Estimated by a model fitted to DFT

formula	theory	remark	result
cubic BaZrO3(110) deposited on cubic BeS(110)	ML-predicted r2SCAN+rVV10	-	interface separation energy 1.46 J/m2
Li(110) deposited on Na2O(110) (antifluorite type)	ML-predicted r2SCAN+rVV10	this method failed a lab check: a work of adhesion's change between two substrates	work of interfacial separation per unit area 1.04 J/m2
fcc Rh(100) deposited on orthorhombic ZrSi(010)	ML-predicted r2SCAN+rVV10	-	interface separation energy 6.21 J/m2
cubic YZn(100) deposited on hexagonal Sr(0001)	ML-predicted r2SCAN+rVV10	-	interface separation energy 1.67 J/m2